At the ML-HSE06 + SOC level, the In0.1875Al0.125Ga0.6875As/AlGaAs (Al content 50%) interface grown on GaAs(001) (remark: this method failed a lab check) shows a valence band offset ΔE_v (positive if lower in the second layer) of 0.30 eV.
At the ML-HSE06 + SOC level, In0.3125Al0.6875P/Zn0.8125Cd0.1875Se0.5625Te0.4375 on GaAs(110) (remark: this method failed a lab check) shows a valence band offset ΔE_v (positive if lower in the second layer) of -0.58 eV.